formula, space group, case, method, HSE06 ΔE_ads(N) [eV]
ScGeS, P4/nmm, (001) surface, an ML model of the study of adsorption in HSE06 (starting from r2SCAN's structures), 1.21